Neural-network predictions for possibly hypothetical materials (not calculations)

The (221) surface of Sc3Sn [Pm-3m] was studied in ML-r2SCAN, where its work function equals 3.45 eV.
Within ML-r2SCAN+rVV10, Pd (111)/VSi-terminated V3Si (001) (remark: this method failed a lab check) is found to have an interfacial cleavage energy of 4.84 J m-2.
a SiGe (110) [F-43m]/RbH (100) [Fm-3m] stack was studied in ML-r2SCAN+rVV10 (remark: this method failed a lab check), where its work of separation (WoS) equals 0.29 J m-2.
Within ML-HSE06 + spin-orbit coupling, the Al0.375Ga0.625As0.6875P0.3125/InxAl1−xAs (x = 0.25) heterojunction on GaAs(001) (remark: this method failed a lab check) is found to have a conduction band offset E_c(In0.25Al0.75As) − E_c(Al0.375Ga0.625As0.6875P0.3125) of -0.11 eV.